Ho2NiSn6 in Cmmm / ML-DFT-r2SCAN / formation energy with SOC: -0.47 eV/atom
Ca₂S₃O₈ in P6₃mc / ML-r2SCAN+U / Debye temperature from the first moment of the phonon density of states: 822 K